Rough figures, taken from calculations and perturbed at random

Compound; Space group; System; Functional; Remark; Result
Hf0.5Zr0.5O2 in hafnia's polar orthorhombic form, with Hf and Zr in alternate (001) planes; -; lanthanum atom occupying a hafnium site paired with lanthanum on the hafnium site; approximate HSE06; "La_Hf–La_Hf(-2) can rearrange into a lower defect; La_Hf–La_Hf can rearrange into a lower defect"; binding energy (positive if they attract) (Fermi level at mid-gap) -0.07 eV
wurtzite ZnO; -; first-neighbour pair formed by substitutional Mg on the Zn site and Zn at an interstitial site; approximate HSE06; Mg_Zn–Zn_i(+2) has rearranged away from the named sites; complex binding energy with E_F at the valence band's top -0.01 eV
HfSiO4; I41/amd; Si on the Hf site next to an O vacancy; approximate HSE06; the host may rearrange around Si_Hf(+2); equilibrium binding energy at the valence band's top 0.5 eV
m-HfO2; -; Ta occupying one Hf site and C on the O sublattice side by side; approximate HSE06; -; charge-conserving binding energy for C_O(-2) + Ta_Hf(0) → C_O–Ta_Hf(-2) 0.37 eV
wurtzite AlN; P63mc; nearest-neighbor pair of Ti substituting for Al and Be substituting for Al; approximate HSE06; -; binding energy of the neutral pair 2.56 eV
wurtzite GaN; -; complex of B in place of one Ga atom and a N atom at an interstitial site; approximate HSE06; -; complex binding energy with E_F at mid-gap 1.32 eV
4H-SiC; -; Be at a Si site beside a B_C substitution; approximate HSE06; B_C–Be_Si can rearrange into a lower defect; neutral binding energy 1.81 eV
crystalline InGaZnO4, with Ga and Zn ordered in rows; -; Si substituting for Ga paired with the F_O substitutional defect at nearest-neighbour distance; approximate HSE06; -; binding energy at E_F = mid-gap -0.42 eV
monoclinic Ga2O3; -; S_O-Sn_Ga complex; approximate HSE06; -; pair binding energy (S_O(+2) + Sn_Ga(+1) → S_O–Sn_Ga(+3)) -0.75 eV
cubic Sc2O3; -; nearest-neighbor pair of a hydrogen interstitial and magnesium on the scandium site; approximate HSE06; -; binding energy of the complex formed via Mg_Sc(-1) + H_i(+1) → Mg_Sc–H_i(0) 0.73 eV
alpha-Al2O3; R-3c; complex of carbon replacing an aluminum atom and zinc on the aluminum site; approximate HSE06; -; binding energy associated with C_Al(+2) + Zn_Al(+1) → C_Al–Zn_Al(+3) 0.36 eV
silicon; -; nearest-neighbor pair of tellurium at a silicon site and a tin atom occupying a silicon site; approximate HSE06; -; binding energy for all-neutral constituents -0.1 eV